ML-r2SCAN predicts that Al4Sn3Ge3As4 in P1 has a predicted band gap E_g of 0.9 eV. ML-r2SCAN gives the (100) surface of LaRhSi3 in I4mm a work function of 3.9 eV. ML-r2SCAN with HSE06 band edges predicts that F on O's site in YTaO4 in P2/c (remark: further charges may be stable) has an acceptor level (0/-1) above E_v of 5.1 eV. ML-r2SCAN gives Rh7RuPd2Bi3Mg3 in No. 216 a ΔE_f of -0.2 eV atom⁻¹. ML-HSEsol predicts that Tl2PF4 in No. 123 has an electronic dielectric constant of 3.3. ML-PBEsol predicts that CrGe2(301) in No. 62 has an E_surf of 1.5 J/m2. ML-r2SCAN+rVV10 predicts that tetragonal Ti4O5(101) covered by cubic Ca3SnO(100) (remark: this method failed a lab check) has a separation work of 2.3 J/m2. ML-r2SCAN gives AmAg3S3 in No. 131 a ΔE_f of -0.7 eV atom⁻¹.